Estimates from a network trained on simulations for real and hypothetical materials (not simulated directly).

With ML-r2SCAN+rVV10, we obtain for the ZnCeN2(01-12) surface (R-3m) an ionization energy of 4.20 eV.

With ML-r2SCAN+rVV10, we obtain for the (110) surface of Rb2GaAs2 (P21/c) an ionization energy of 2.58 eV.

With ML-r2SCAN+rVV10, we obtain for the Rb6Al6Si3Hg3P14(20-1) surface (P1) an ionization energy of 3.88 eV.

Calculations on the Cs3In26AgTe8As22(-211) surface (P-1) with ML-DFT (r2SCAN) yield an ionization energy of 4.66 eV.

With ML-DFT (r2SCAN), we obtain for the Bi2Ge2O7(010) surface (P21/c) an ionization energy of 6.55 eV.

With ML-r2SCAN+rVV10, we obtain for the Cs2Y2PaS6(010) surface (Pmn21) an ionization energy of 1.76 eV.

With ML-r2SCAN+rVV10, we obtain for the Hf8TiPbO20(112) surface (P-1) an ionization energy of 7.00 eV.

With ML-DFT (r2SCAN), we obtain for the BaFe2S4(131) surface (Cccm) an ionization energy of 5.42 eV.

With ML-DFT (r2SCAN), we obtain for the hafnium titanate(100) surface (P21) an ionization energy of 7.85 eV.

With ML-r2SCAN+U, we obtain for the Mn3MoO6(101) surface (P4/nmm) an ionization energy of 4.69 eV.

With ML-r2SCAN+rVV10, we obtain for the (100) surface of TlSbTeO6 (Imma) an ionization energy of 6.29 eV.

With ML-DFT (r2SCAN), we obtain for the HgSeS3(11-20) surface (P31) an ionization energy of 5.80 eV.

Calculations on the (110) surface of BaDyCuSe3 (Cmcm) with ML-r2SCAN+rVV10 (remark: 4f levels left out) yield an ionization energy of 4.49 eV.

Calculations on the FeGe2F6(11-1) surface (C2/c) with ML-r2SCAN+U+rVV10 yield an ionization energy of 5.61 eV.

With ML-DFT-PBEsol, we obtain for the HfThO4(101) surface (P4/mmm) an ionization energy of 6.39 eV.

With ML-DFT (r2SCAN), we obtain for the (100) surface of MgHg3Se4 (P-43m) an ionization energy of 5.81 eV.